Estimated by a model fitted to DFT

ML-r²SCAN+rVV10 run on Cd (0001) bonded to SrSnO3 (001) (remark: this method failed a lab check: a work of adhesion's change between two substrates) finished: work of interfacial separation per unit area = 0.91 J/m^2
ML-r²SCAN+rVV10 run on ZrN (100)/CrB (111) stack finished: interface separation energy = 2.8 J/m^2